Calculated results with some random noise added

SiC, Sb(i) in charge state +3, 4H; approximate HSE06; rate-limiting migration barrier (within the (0 0 1) plane) 3.51 eV
In2O3, Ge atom at an interstitial site with charge +2, bixbyite; approximate r2SCAN; long-range migration barrier (in all three dimensions) 0.73 eV
Si3N4 in P63/m, As migration by the vacancy mechanism, β-phase, on N's site, paired with a vacancy of N, charge +1; approximate HSE06; hopping barrier for long-range diffusion (along [0 0 1]) 4.87 eV
YF3 in Pnma, migration of interstitial Ag, orthorhombic, charge +1; approximate r2SCAN; migration barrier (along [0 1 0]) 0.02 eV
bixbyite Sc2O3, W in interstitial configuration with charge +6; approximate r2SCAN (remark: r2SCAN's barrier changed by -1.05 eV from the smaller supercell to the larger, so it may not be converged in the cell's size; In r2SCAN a form with the displaced host atom further from the guest, or the host further rearranged, lies up to 1.3 eV below the lowest compact form); migration barrier (in all three dimensions) 2.62 eV
ZnO, C(i) in the +2 charge state, wurtzite; approximate HSE06; rate-limiting migration barrier (within the (0 0 1) plane) 0.92 eV
tetragonal SrTiO3, As in interstitial configuration, q = +5; approximate r2SCAN; migration barrier (in all three dimensions) 1.56 eV
GeO2 in P3121, Cu_int(+1), α-quartz; approximate r2SCAN; migration barrier (along [0 0 1]) 0.11 eV
hexagonal La2O3, Zr on interstitial sites carrying total charge +4; approximate r2SCAN; energy barrier for diffusion (excluding formation) (within the (0 0 1) plane) 1.35 eV
Al2O3, Ag_int in charge state +1, θ-phase; approximate r2SCAN (remark: The lowest form's or the saddle's largest moves, in the smaller cell and then in HSE06, add up to over 0.8 Å, so HSE06's value is less sure); hopping barrier for long-range diffusion (along [0 1 0]) 0.21 eV
NiSi in Pnma, ruthenium migration by the vacancy mechanism, orthorhombic, on Ni's site, paired with a vacancy of Ni; approximate r2SCAN; migration energy (along [1 0 0]) 3.07 eV
Cu2O in Pn-3m, Ni atom at an interstitial site in charge state 0, cuprite; approximate HSE06 (remark: At the highest saddle the closed shell isn't the lowest electronic state); migration enthalpy (in all three dimensions) 0.89 eV
BN in P63/mmc, Cr migration by the interstitial mechanism, hexagonal, charge +1, unpaired electrons: 5; approximate HSE06; long-range migration barrier (within the (0 0 1) plane) 0.32 eV
WS2 in P63/mmc, migration of interstitial Ge, bulk 2H, charge +2; approximate r2SCAN (remark: r2SCAN's barrier changed by -0.18 eV from the smaller supercell to the larger, so it may not be converged in the cell's size); hopping barrier for long-range diffusion (within the (0 0 1) plane) 1.28 eV
AlN in P63mc, Ca(Al) diffusing via V(Al) with charge -4, wurtzite; approximate r2SCAN (remark: The guest and the vacancy have formal charges of one sign, so they may repel, and be kept together only by the definition); migration barrier (within the (0 0 1) plane) 2.1 eV
HfO2 in Pca21, W migration by the interstitial mechanism, polar orthorhombic, charge +2; approximate r2SCAN; migration barrier (along [1 0 0]) 2.84 eV
ZnTe in F-43m, Sn migration by the interstitial mechanism, zinc-blende, charge +2; approximate HSE06; activation energy for migration (in all three dimensions) 0.6 eV
garnet Y3Al5O12, C interstitial [+4]; approximate r2SCAN; kinetic barrier to long-range diffusion (in all three dimensions) 2.41 eV
CdTe in F-43m, Si migration by the vacancy mechanism, zinc-blende, on Cd's site, paired with a vacancy of Cd, charge 0; approximate r2SCAN; kinetic barrier to long-range diffusion (in all three dimensions) 2.11 eV
Au in Fm-3m, Pt_Au + V_Au complex, fcc; approximate r2SCAN; activation energy for migration (in all three dimensions) 1.87 eV
WSe2, interstitially diffusing O in the 0 charge state, bulk 2H; approximate r2SCAN; migration barrier (within the (0 0 1) plane) 1.8 eV
TiO2, Li_i, q = +1, anatase; approximate r2SCAN; migration enthalpy (in all three dimensions) 0.65 eV
NiSi2 in Fm-3m, vacancy-mediated Zr_Ni (V_Ni partner), fluorite-type; approximate r2SCAN (remark: In r2SCAN the search met a form with two or more host atoms on other elements' sites, 2.4 eV under the path's top; The r2SCAN search in 96 sites also met a path whose top is at only about 3.2 eV); activation energy for migration (at least along [0 1 1]) 3.43 eV
rutile SnO2, La substituting Sn and migrating via a Sn vacancy with charge -5; approximate HSE06 (remark: The guest and the vacancy have formal charges of one sign, so they may repel, and be kept together only by the definition); migration energy (along [0 0 1]) 3.42 eV